Estimates, from a fitted model

Columns: ML-estimated formation enthalpy [eV/atom]; ML-estimated volume per atom [Å³]
Al2 Ba1 H2 O8 U1 = -2.90, 12.72
Ag2 Am1 Cl11 Gd2 = -2.06, 24.8
Pd1 S3 U1 = -1.25, 19.74
Li1 O5 Th2 = -3.63, 14.09
Ba3 Cs1 U1 = 0.03, 59.2
U2Sb3P = -0.73, 24.7
protactinium(V) fluoride = -3.88, 15.37
Y0.5Bi0.5PaO4 = -3.31, 13.62